Estimates, from a fitted model

# ML-estimated static dielectric constant; ML-estimated melting point [K]; ML-estimated Debye temperature θ_D [kelvins]
Al0.94Fe0.06O1.01 10.5 1856 731
ScGaTe3 15.6 1192 191
Na9SrCI3O6 7.8 1090 262
Sr2Sn5N8 17.6 1610 425
Ba2Mg0.9Zn0.1WO6 18.7 2152 411
Sr2GdVO6 17.8 1997 390
Ba2NbAlLa0.0349K0.0011O6.05 23.3 2236 511
NaCaV3O9 [P-1] 8.9 1164 398
Pr5Ga2Co2AsO16 18.8 1754 423
Ba2ZnSeO6 15.0 1534 374
BaLi2Nb2O7 51 1579 478
SrLa2Si3O10 11.1 1835 458
Sr3Ta2CuO9 26.6 2118 385
Ca6SiH9N3O20 8.2 881 405
Cs3MgO3 10.3 998 181
HoCr3NiO7 13.9 2202 542
EuGeTaO6 21.1 1868 423
Ca3In2P4 16.5 1517 322
Ca2FeGe2O7 11.8 1545 372
LiYSe2O6 8.8 1067 333
Rb0.75Na0.25F 6.5 988 256
Sm3NbO7 27.2 2320 430
Dy3Ta7Ti3O28 31.0 1961 439
Ca4SrTa4O15 36.8 1998 446